Machine-learning estimates, not calculations

LiCoO2(0001) (R-3m)/Zn2PN3(100) (Cmc21) interface
functional: ML-estimated r²SCAN+rVV10
interfacial work of separation: 1.3 J/m2

Pm-3m CoGa(110) on P-3m1 CaMg2N2(10-11)
functional: ML-estimated r²SCAN+rVV10
remark: this method failed a lab check: work of separation
interfacial work of separation: 1 J/m2

cubic RbF (100) on fluorite ThO<sub>2</sub> (111)
functional: ML-estimated r²SCAN+rVV10
interfacial work of separation: 0.4 J/m2

cementite-type Cr<sub>3</sub>C (001) on cubic Co<sub>2</sub>MnSi (111)
functional: ML-estimated r²SCAN+rVV10
interfacial work of separation: 5.6 J/m2

bcc K (100) on tetragonal Ba<sub>3</sub>SiO<sub>5</sub> (001)
functional: ML-estimated r²SCAN+rVV10
remark: this method failed a lab check: work of separation
interfacial work of separation: 0.8 J/m2

Ce(001) on TiSi2(010) (C54 structure)
functional: ML-estimated r²SCAN+rVV10
remark: this method has passed no lab check, and failed one on pairs that react
interfacial work of separation: 2.8 J/m2

Pbcn V2C(110) on Pm-3n Nb3Au(110)
functional: ML-estimated r²SCAN+rVV10
interfacial work of separation: 5.5 J/m2

tetragonal Hf<sub>3</sub>Si<sub>2</sub> (110) on delafossite PtCoO<sub>2</sub> (0001)
functional: ML-estimated r²SCAN+rVV10
interfacial work of separation: 7.3 J/m2

hexagonal Sc<sub>5</sub>Ge<sub>3</sub> (10-10) on spinel Mg<sub>2</sub>GeO<sub>4</sub> (110)
functional: ML-estimated r²SCAN+rVV10
remark: this method failed a lab check: work of separation
interfacial work of separation: 3.3 J/m2

cubic PtSn<sub>2</sub> (111) on α-Mg<sub>3</sub>Sb<sub>2</sub> (0001)
functional: ML-estimated r²SCAN+rVV10
remark: this method failed a lab check: work of separation
interfacial work of separation: 1.4 J/m2

tetragonal BaNb<sub>4</sub>O<sub>6</sub> (001) on hexagonal YCuO<sub>2</sub> (11-22)
functional: ML-estimated r²SCAN+rVV10
remark: this method failed a lab check: work of separation
interfacial work of separation: 1.5 J/m2

hexagonal NiSb (0001) on trigonal AgScSe<sub>2</sub> (10-10)
functional: ML-estimated r²SCAN+rVV10
remark: this method failed a lab check: work of separation
interfacial work of separation: 2.1 J/m2